Machine-learning estimates, not calculations

Pd2B (010) [Pnnm] covered by IrGe (011) [Pnma] | ML-r²SCAN+rVV10 | ideal work of separation: 2.3 J m⁻²
YB12 (111) [Fm-3m] covered by Ga (001) [Cmce] | ML-r²SCAN+rVV10 | ideal work of separation: 2.6 J m⁻²
Al-terminated Ti3AlC2 (0001) with a Rh (111) overlayer | ML-r²SCAN+rVV10 (remark: this method has passed no lab check, and failed one on pairs that react) | ideal work of separation: 4.9 J m⁻²
SrHg (110) [Pm-3m] covered by MoN (10-11) [P6_3mc] | ML-r²SCAN+rVV10 | ideal work of separation: 2 J m⁻²
KAs (001) [P2_12_12_1] covered by TiRu (110) [Pm-3m] | ML-r²SCAN+rVV10 (remark: this method failed a lab check: work of separation) | ideal work of separation: 1.6 J m⁻²
Pm-3m SrTl(100) on P-6m2 WN(0001) | ML-r²SCAN+rVV10 | ideal work of separation: 3.9 J m⁻²
Ni3Se2 (10-11) [R32] covered by AuSn (10-10) [P6_3/mmc] | ML-r²SCAN+rVV10 | ideal work of separation: 1 J m⁻²
TaNi3 (010) [Pmmn] covered by Pt (100) [Fm-3m] | ML-r²SCAN+rVV10 | ideal work of separation: 5.3 J m⁻²
CdBr2 (0001) [P6_3mc] covered by TbN (100) [Fm-3m] | ML-r²SCAN+rVV10 | ideal work of separation: 0.4 J m⁻²
Ga2O3 (100) [C2/m] covered by CdSnP2 (100) [I-42d] | ML-r²SCAN+rVV10 | ideal work of separation: 0.3 J m⁻²
Cmcm FeAl6(100) on Pm-3m TiTc(110) | ML-r²SCAN+rVV10 | ideal work of separation: 3.8 J m⁻²
LaRh (111) [Cmcm] covered by Zr3Al3C5 (0001) [P6_3/mmc] | ML-r²SCAN+rVV10 | ideal work of separation: 2.4 J m⁻²
PdGa (110) [P2_13] covered by Ir (100) [Fm-3m] | ML-r²SCAN+rVV10 | ideal work of separation: 4.5 J m⁻²
OsSi (100) [P2_13] covered by Nb (100) [Im-3m] | ML-r²SCAN+rVV10 (remark: this method failed a lab check: work of separation) | ideal work of separation: 5.3 J m⁻²
Nb2C (100) [Pnma] covered by Sm (0001) [P6_3/mmc] | ML-r²SCAN+rVV10 | ideal work of separation: 3.3 J m⁻²
Co2MnAl (111) [Fm-3m] covered by Li (100) [Im-3m] | ML-r²SCAN+rVV10 | ideal work of separation: 2.6 J m⁻²
I4/mcm Ta2Si(112) on Fm-3m Co2MnSi(111) | ML-r²SCAN+rVV10 | ideal work of separation: 4.6 J m⁻²
Ag3PSe4 (010) [Pmn2_1] covered by RhTe (10-11) [P6_3/mmc] | ML-r²SCAN+rVV10 (remark: this method failed a lab check: work of separation) | ideal work of separation: 0.9 J m⁻²
NbRu (101) [P4/mmm] covered by TiRu (110) [Pm-3m] | ML-r²SCAN+rVV10 | ideal work of separation: 5 J m⁻²
Os(0001) on Y2Si2O7(111) (thortveitite structure) | ML-r²SCAN+rVV10 (remark: this method failed a lab check: a work of adhesion's change between two substrates) | ideal work of separation: 1 J m⁻²
TiAl3 (001) [I4/mmm] covered by CuAl (001) [C2/m] | ML-r²SCAN+rVV10 | ideal work of separation: 3.1 J m⁻²
HgCdO2 (100) [C2/m] covered by BeS (110) [F-43m] | ML-r²SCAN+rVV10 | ideal work of separation: 1.1 J m⁻²
V3Ge (110) [Pm-3n] covered by PdTe (10-10) [P6_3/mmc] | ML-r²SCAN+rVV10 | ideal work of separation: 3.7 J m⁻²
AgScO2 (0001) [R-3m] covered by PbS (100) [Fm-3m] | ML-r²SCAN+rVV10 | ideal work of separation: 1.4 J m⁻²
TaN (11-20) [P-62m] covered by RuB2 (001) [Pmmn] | ML-r²SCAN+rVV10 | ideal work of separation: 3 J m⁻²
KF (100) [Fm-3m] covered by TiGe2 (010) [Fddd] | ML-r²SCAN+rVV10 (remark: this method failed a lab check: work of separation) | ideal work of separation: 0.3 J m⁻²
Ta2Ni (110) [I4/mcm] covered by SrAg5 (0001) [P6/mmm] | ML-r²SCAN+rVV10 | ideal work of separation: 3 J m⁻²
Ca3BiN (100) [Pm-3m] covered by BeSiN2 (010) [Pna2_1] | ML-r²SCAN+rVV10 | ideal work of separation: 2.1 J m⁻²
BaPbO3 (121) [Imma] covered by ScB2 (10-11) [P6/mmm] | ML-r²SCAN+rVV10 (remark: this method failed a lab check: work of separation) | ideal work of separation: 5.7 J m⁻²
SrPd2 (100) [Fd-3m] covered by V3B2 (201) [P4/mbm] | ML-r²SCAN+rVV10 | ideal work of separation: 2.9 J m⁻²
Hf5Te4 (110) [I4/m] covered by TbMg (100) [Pm-3m] | ML-r²SCAN+rVV10 | ideal work of separation: 1.9 J m⁻²
Mo3B2 (100) [P4/mbm] covered by FeAl3Si2 (100) [Pbcn] | ML-r²SCAN+rVV10 | ideal work of separation: 4.2 J m⁻²